Mo3Ge on GaN(0001)
functional: ML-r2SCAN with HSE06 band edges
remark: this method failed a lab check
φ_Bp: 2.28 eV